Task: estimate the ML-r2SCAN and HSE06 result for Rb2PF6 in P-3m1.
Answer: static dielectric constant 6.13

Task: estimate the ML-DFT (r2SCAN) result for AgZr/HfO2 (remark: a learned potential made the glass; this method failed a lab check).
Answer: effective work function 3.58 eV

Q: What does ML-r2SCAN+U give for a (110)-oriented surface of Mg4Fe3Cr3Sb2O16 in Cm?
A: The surface energy is 1.11 J/m².

Q: What does ML-r2SCAN+U give for Cd3FeO4 in C2/m?
A: The shear modulus is 45.0 GPa.